Approximate values from a learned model for possibly hypothetical materials

Calculations on Ge₂SeS (Pmc2₁) (T = 300 K) with ML-r²SCAN+rVV10 yield a frequency below which heat is carried (50%) of 52.9 cm-1.